Formula & Space group & Functional & ΔE(VB1–VB2) [eV] \\
\hline
K$_6$InP$_3$ & P1 & ML-r²SCAN+rVV10 & 0.007 \\
Cs2ThCl6 & P-3m1 & ML-r²SCAN+rVV10 & 0.002 \\
KPd$_2$Se$_3$ & R$\bar{3}$m & ML-r²SCAN & 0.007 \\
ZnSnO$_3$ & P2$_1$/c & ML-r²SCAN & 0.001 \\
K$_{24}$Sc$_7$CrTe$_3$S$_{21}$ & Pna2$_1$ & ML-r²SCAN+rVV10 & 0.010 \\
LaAu$_3$F$_{12}$ & R$\bar{3}$c & ML-r²SCAN & 0.000 \\
Rb$_2$Ra$_{12}$As$_6$I$_5$Cl$_3$ & P2$_1$ & ML-r²SCAN+rVV10 & 0.001 \\
Lu2GeF2 & R-3m & ML-r²SCAN+rVV10 & 0.009 \\
Ca5Si2N6 & C2/c & ML-r²SCAN & 0.042 \\
Rb3Li2ScPo2S2 & P4/nmm & ML-r²SCAN+rVV10 & 0.025 \\
Ta$_3$Si$_4$Ag$_9$Se$_5$S$_{15}$ & P$\bar{4}$2$_1$m & ML-r²SCAN+rVV10 & 0.022 \\
Ba2ZnBiN & Pnma & ML-r²SCAN+rVV10 & 0.180 \\
Rb2PtRh2O6 & C2/m & ML-r²SCAN & 0.075 \\
CaZr$_3$O$_4$F$_6$ & Fm$\bar{3}$m & ML-r²SCAN & 0.012 \\
SrCaSc$_2$Ag$_2$Se$_2$S$_4$ & P$\bar{3}$m1 & ML-r²SCAN & 0.000 \\
Zr$_2$Co$_2$InSb & I$\bar{4}$2d & ML-r²SCAN & 0.003 \\